# Learned estimates of DFT results

[ML-r²SCAN] Ta-Au-Al compound Ta₂AuAl [I4/mmm, No. 139], (112) surface plane: surface energy σ = 2.0 J m-2